Rough figures, taken from calculations and perturbed at random

According to approximate HSE06, a vacancy left by a missing O atom and Ti on the In sublattice side by side in c-In2O3 has a binding energy of the pair in charge state +1 of -0.5 eV.

At the approximate HSE06 level, Si at a site normally held by As and Cu occupying one Ga site on neighbouring sites in ZB GaAs (remark: Cu_Ga–Si_As can rearrange into a lower defect) shows a charge-conserving binding energy for Cu_Ga(-1) + Si_As(-1) → Cu_Ga–Si_As(-2) of 0.25 eV.

According to approximate HSE06, diffusing Co interstitials with charge +2 in ZnS [F-43m] (zinc-blende, unpaired electrons: 3) has a hopping barrier for long-range diffusion (in all three dimensions) of 0.86 eV.

At the approximate HSE06 level, the B_Al-O_N pair in wurtzite AlN [P63mc] shows a pair binding energy at total charge 0 of 1.19 eV.

At the approximate HSE06 level, the Na_Sn-V_O complex in litharge-type SnO shows a binding energy of the neutral pair of 0.27 eV.

At the approximate HSE06 level, the N_C-H_i pair in 4H-SiC [P63mc] shows a binding energy evaluated at mid-gap of 0.29 eV.

According to approximate HSE06, the nearest-neighbour pair of S at a site normally held by Ge and an empty Ge lattice site in diamond-cubic Ge has an energy released by the reaction S_Ge(0) + v_Ge(-2) → S_Ge–v_Ge(-2) of 2.55 eV.

According to approximate HSE06, a single C atom replacing N paired with Mn at a site normally held by Ga at nearest-neighbour distance in wurtzite GaN has a ε(-1/-2) − E_V of 3.33 eV.

At the approximate HSE06 level, a complex of a N_O substitution and substitutional Zn on the Al sublattice in α-Al2O3 shows a ε(-1/-2) above the valence band maximum of 3.98 eV.

According to approximate r2SCAN, mobile interstitial Ge with charge +2 in α-quartz SiO2 has a migration energy (along [0 0 1]) of 0.03 eV.

At the approximate r2SCAN level, interstitial Mo atoms carrying total charge +6 in tetragonal SrTiO3 (remark: In r2SCAN a form with the displaced host atom further from the guest, or the host further rearranged, lies up to 0.1 eV below the lowest compact form) shows a migration barrier (in all three dimensions) of 3.1 eV.

According to approximate HSE06, the P_Si-Ti_Si complex in β-Si3N4 has a binding energy for P_Si(-1) + Ti_Si(-1) → P_Si–Ti_Si(-2) of 0.13 eV.

According to approximate HSE06, O vacancy in HfZrO4 [Pc] (an ordered alloy) has a +2/+1 level relative to the VBM of 3.33 eV.

According to approximate HSE06, a nearest-neighbor pair of O at a N site and C replacing a N atom in h-BN has a thermodynamic charge transition level (+1/0) from the valence band of 0.77 eV.

According to approximate HSE06, the nearest-neighbour configuration of Zn occupying one Si site and a single C atom replacing Si in diamond cubic Si [Fd-3m] has a -1/-2 charge-state transition energy above the VBM of 0.88 eV.

According to approximate HSE06, the S_O-Sc_Hf pair in monoclinic HfO2 (remark: the host may rearrange around S_O–Sc_Hf(+7); S_O–Sc_Hf(+7) may not be converged; S_O–Sc_Hf(+5) may not be converged; a level of S_O–Sc_Hf may be missing) has a transition level for +7/+5 relative to the VBM of 0.73 eV.